Estimated by a model fitted to DFT

We ran ML-predicted r2SCAN on Al migration by the interstitial mechanism in ZrO2 (P42/nmc) (tetragonal, charge +3) and found that its diffusion barrier is 2.06 eV.

When diffusing Cd interstitials in charge state +2 in SiO2 (α-quartz) is calculated with estimated r2SCAN, the migration energy is 0.21 eV.